Neural-network predictions for known or invented materials

With ML-r²SCAN+rVV10, we obtain for C₂₆H₁₆F₈P₂ (P-1) an E_form of -0.36 eV/atom. With ML-r²SCAN+rVV10, we obtain for C₈H₂₀Cl₃NPd (C2/m) an electron band mass of 5.9 m0. With ML-DFT-r2SCAN, we obtain for CaZn2(AsO4)2 (P-1) an optical permittivity ε_opt of 3.04. Calculations on amorphous S₂₇Se₅₉Ti₁₄ with ML-DFT-r2SCAN (remark: a learned potential made the glass) yield an εs of 10.3. Calculations on LuHf₂Pt₃Sn₂Bi (P-4m2) with ML-DFT-r2SCAN yield a bulk modulus K of 132 GPa. Calculations on Sr₀.₅Pb₀.₅Zr₀.₇₅Ti₀.₂₅O₃/YInO₃, (001) orientation, at the in-plane lattice constant of La₀.₅Bi₀.₅Al₀.₂₅In₀.₇₅O₃ with an ML model of a dielectric-dependent hybrid with spin–orbit coupling (remark: this method failed a lab check) yield a valence band offset of Sr₀.₅Pb₀.₅Zr₀.₇₅Ti₀.₂₅O₃ with respect to YInO₃ of 0.72 eV. Calculations on the ML h-BN/RhTe₂ interface with ML-r²SCAN+rVV10 yield a Wad (unrelaxed) of 0.25 J/m². Calculations on Y₆C₂Bi₃ (I4/mmm) with ML-DFT-r2SCAN yield a modulus of rigidity (G) of 38.4 GPa. With ML-HSE06 with spin–orbit coupling, we obtain for InAs/Hg₀.₃₇₅Zn₀.₆₂₅Se, (001) orientation, at the in-plane lattice constant of GaAs (remark: this method failed a lab check) a conduction band offset of Hg₀.₃₇₅Zn₀.₆₂₅Se with respect to InAs of 0.03 eV. With ML-DFT-r2SCAN, we obtain for Zn₂Cu₇SnAu (Amm2) a plasma energy of 6.37 eV. With ML-r²SCAN with HSE06 band edges, we obtain for O replacing P (O_P) in RuP₄ (P-1) (remark: further charges may be stable) a transition level ε(0/−1) measured from the VBM of 1.43 eV. With ML-DFT-HSE06, we obtain for a F self-interstitial (Fᵢ) in Ba₃GaF₉ (Pnma) (remark: further charges may be stable) a transition level ε(+1/0) measured from the VBM of 0.72 eV.